ML-HSE06 predicts that Tl4MgTe3 [#140] has a predicted bandgap of 0.61 eV. ML-r²SCAN+rVV10 with HSE06 band edges predicts that B2 ThTe(100)/tetragonal La2O2Te(101), fit 2 (remark: this method failed a lab check) has an electron Schottky barrier of 0.56 eV. ML-r²SCAN+rVV10 gives the In(101)/Al-ended 211 MAX-structured Ti2AlN(0001) interface (remark: this method failed a lab check) an interface separation energy of 1.53 J m-2. ML-r²SCAN with HSE06 band edges predicts that a film of MgAu on H-terminated diamond(100) (remark: this method failed a lab check) has an electron Schottky barrier of 4.67 eV.